These calculated values have been blurred a little, so none is exact.

The binding energy ((Mg_Hf–N_O)^{-1} formed from Mg_Hf^{-2} + N_O^{+1}, positive = bound) obtained with approximate r2SCAN meta-GGA for the Mg-N pair (Mg_Hf–N_O) in HfO2 (Pca21, No. 29) (remark: Mg_Hf–N_O(-1) has rearranged away from the named sites; the host may rearrange around Mg_Hf–N_O(-1)) is about 0.7 eV.
For the Sn-Ni pair (Sn_Si–Ni_i) in diamond cubic Si (Fd-3m, No. 227) (remark: Sn_Si–Ni_i(0) is lower with its parts further apart), we find the approximate HSE06 hybrid DFT binding energy (neutral pair from neutral constituents, positive = bound) to be about -0.1 eV.
For the work of interfacial separation of I4/mcm Ni2B(101) on P-6m2 MoP(10-10), approximate r2SCAN+rVV10 yields about 3.37 J/m2.
For the highest saddle-point energy for solute jumps for V_Ga-mediated Hf_Ga diffusion in wurtzite GaN (doubly negative), the approximate r2SCAN meta-GGA value is about 1.49 eV.
Within the approximate r2SCAN meta-GGA approximation, the metastable (+1/0) donor level above the valence band for the Mg-Mg pair (Mg_C–Mg_C) in cubic diamond (C) takes the value 0.58 eV.
Within approximate r2SCAN meta-GGA, the metastable (+4/+3) transition level above the valence band for the C-F pair (C_O–F_O) in polar orthorhombic HfO2 (Pca21, No. 29) comes to about 1.9 eV.
We consider V_Zn-mediated Sc_Zn diffusion in zinc-blende ZnSe (singly negative), for which the approximate r2SCAN meta-GGA migration barrier in all three dimensions is 1.70 eV.
Next is a substitutional carbon impurity at the amorphous-Hf0.50Si0.50-on-Si contact (sample 3, atomic plane 1, Si site 2, first shell of 3 Hf and 3 Si), where approximate r2SCAN (VASP, unrelaxed, k points: 4, spin orbit: False) puts the shift in the Schottky barrier for electrons at about -0.1 eV.
If approximate PBE0 is used for the F-Hf pair (F_O–Hf_Ga) in β-Ga2O3 (remark: F_O–Hf_Ga(0) has rearranged away from the named sites; at or just beyond a band edge in HSE06), the resulting (+2/0) transition level below the conduction band is about 0.4 eV.
